At the ML-r2SCAN level, Sc₃Cd₁₂FeNi₄Ag₂ (P1, no. 1) shows a minimum unscreened plasma frequency of 2.38 eV.